crystal  space group  functional  reflectance at a wavelength of 550 nm [%]
InMnS3Zr  Cmcm  ML-r2SCAN meta-GGA  36.9
Zn9GaMg2  I-4m2  ML-r2SCAN meta-GGA  84.6
Ba3P2Rh7  R-3m  ML-r2SCAN meta-GGA  49.3
Rh4InAg  Pmmm  ML-r2SCAN meta-GGA  68.6
Sr3La3Al28Ru4  Amm2  ML-r2SCAN meta-GGA  56.7
Rh4Sc2Sn3  C2/m  ML-r2SCAN meta-GGA  47.9
MgIrPdAl  F-43m  ML-r2SCAN meta-GGA  56.2
BC3Y3  Cmcm  ML-r2SCAN meta-GGA  32.1
Ag4CLa8Mn4Ru3  C2/m  ML-r2SCAN meta-GGA  52.6
Cr3Pt4  P4/mmm  ML-r2SCAN meta-GGA  59.7
Ag3GaLa4  Pmm2  ML-r2SCAN meta-GGA  57.0
Hf4Se8Sr  R-3m  ML-r2SCAN+rVV10  28.4
SrNiSb  C2/m  ML-r2SCAN+rVV10  39.3
Cl2CuMnS  P4/mmm  ML-r2SCAN meta-GGA  13.2
IPd5Pu3  P-43n  ML-r2SCAN meta-GGA  47.5
Ag8InY3  R3m  ML-r2SCAN meta-GGA  62.2